Estimated by a model fitted to DFT

- bixbyite In2O3, F_O substitution next to Re substituting for In: surrogate HSE06 (remark: shallow levels aren't counted) transition level above valence band (+2/+1) 2.45 eV
- crystalline InGaZnO4, with Ga and Zn ordered in rows, Na at a site normally held by Ga next to In substituting for Ga: estimated HSE06 (remark: shallow levels aren't counted) thermodynamic charge transition level (-1/-2) from the valence band 1.09 eV
- wurtzite AlN, I on the N sublattice immediately neighbouring substitutional Zn on the Al site: estimated HSE06 (remark: shallow levels aren't counted) ε(+2/+1) above the valence band maximum 0.08 eV
- 4H-SiC (P63mc), 1NN complex of a single Bi atom replacing Si with C substituting for Si: ML-estimated HSE06 (remark: shallow levels aren't counted) transition level above valence band (+1/-1) 2.29 eV
- hafnon, HfSiO4, Cu_Hf substitutional defect directly beside the In-on-Si substitution: ML-HSE06 (remark: shallow levels aren't counted) -3/-4 ionization level above the VBM 3.96 eV
- zinc-blende ZnSe, Sb in place of one Zn atom beside an Al_Zn substitution: ML-HSE06 (remark: shallow levels aren't counted) ε(+2/+1) referenced to the valence band edge 1.57 eV
- Si2N2O (Cmc21), tellurium at an oxygen site next to a vacant oxygen site: ML-estimated HSE06 (remark: shallow levels aren't counted) 0/-1 level relative to the VBM 5.43 eV
- monoclinic ZrO2 (P21/c), single In atom replacing Zr in the first coordination shell of the N interstitial: ML-predicted HSE06 (remark: shallow levels aren't counted) 0/-2 charge-state transition energy above the VBM 2.84 eV
- wurtzite ZnO, S replacing an O atom paired with Si substituting for O: ML-predicted HSE06 (remark: shallow levels aren't counted) location of ε(+4/+2) above the valence band edge 0.4 eV
- anatase TiO2, As on O's site next to interstitial F: ML-estimated HSE06 (remark: shallow levels aren't counted) transition level for +4/+2 relative to the VBM 2.38 eV
- monoclinic HfO2, complex of the Cd_Hf substitutional defect and one C atom in place of a host O atom at nearest-neighbour separation: ML-predicted HSE06 (remark: shallow levels aren't counted) transition level above valence band (+2/+1) 3.36 eV
- corundum (Al2O3), Li_Al-O_i pair: surrogate HSE06 (remark: shallow levels aren't counted) transition level above valence band (+1/0) 0.92 eV
- hexagonal gallium mononitride, defect pair of a vanadium interstitial and an I dopant on a N site: ML-predicted HSE06 (remark: shallow levels aren't counted) transition level above valence band (+3/+2) 1.8 eV
- zinc-blende GaAs, single Ga atom replacing As in the first coordination shell of the Cd_Ga substitutional defect: ML-estimated HSE06 (remark: shallow levels aren't counted) transition level above valence band (-1/-2) 1.18 eV
- cubic BN, Lu on B's site next to Mg on B's site: estimated HSE06 (remark: shallow levels aren't counted) +1/0 level relative to the VBM 0.73 eV
- MgO (Fm-3m), B_Mg-Ni_i pair: ML-estimated HSE06 (remark: shallow levels aren't counted) -1/-2 thermodynamic level (from VBM) 6.5 eV